Estimates, from a fitted model

For each compound: ML-estimated band gap [electron volts]; ML-estimated average atomic volume [Å³]
CrCl2.85F0.15, 2.16, 21.6
KRb1.8Cs0.2BiF6, 4.84, 20.9
Sr0.05Zn0.95Fe2O4, 1.88, 10.73
ErCBr7, 3.74, 33.1
GdAlS3 (gadolinium aluminum sulfide), 3.01, 20.4
CsSnI0.85F0.15Br2, 1.67, 40.0
Cu6PS4.85O0.15Br, 2.15, 17.55
Al3Ca5Se9F, 3.16, 24.5
Zn0.6Cd0.4O (zinc cadmium oxide), 2.71, 13.22
WK2Se5SAs2, 1.68, 27.8
CaO3H4, 6.72, 9.01
BaLi2SnO4 (barium lithium tin oxide), 4.31, 13.50
K18BaO10 (potassium barium oxide), 2.76, 22.7
RbErTi2O6, 3.31, 12.42
Cs3Sb0.47Bi1.53Cl9, 2.92, 33.4
Eu2SnO4 (europium tin oxide), 1.97, 14.97